Surrogate-model predictions

{"compound": "SiC", "space_group": "P63mc", "system": "Fe hopping via vacancies, 4H, on C's site, paired with a vacancy of C, charge 0", "method": "ML-estimated r2SCAN", "kinetic barrier to long-range diffusion [eV]": 4.32}
{"compound": "zinc-blende ZnS", "system": "interstitial Ga, q = +3", "method": "ML-HSE06", "kinetic barrier to long-range diffusion [eV]": 1.42}